ML-r²SCAN gives Ag1 Cd4 In2 Li1 S8(101) in P2, #3 a surface energy γ of 0.45 J/m².